ML estimates for real and hypothetical materials.

MoGe2Pd [I4/mmm, #139] was studied in ML-r²SCAN, where its longitudinal sound velocity vL equals 5.56 km/s.

Within ML-r2SCAN+rVV10, C16H14INS [P-1] is found to have a longitudinal sound velocity vL of 3.09 km/s.